Surrogate-model predictions

I4̄2d CuGaTe₂(103)/P6₃/mmc MgMoN₂(101̄0) interface / ML-estimated r2SCAN+rVV10 / work of separation: 1.32 J/m²
Fm3̄m HoTe(100)/Im3̄m Na(100) interface / ML-estimated r2SCAN+rVV10 / work of separation: 0.6 J/m²
Fm3̄m ZrN(100)/P6₃/mmc AuSn(101̄0) interface / ML-estimated r2SCAN+rVV10 / work of separation: 1.37 J/m²
P2₁/m TaSe₃(001)/P6₃mc GaN(101̄0) interface / ML-estimated r2SCAN+rVV10 (remark: this method failed a lab check: work of separation) / work of separation: 0.59 J/m²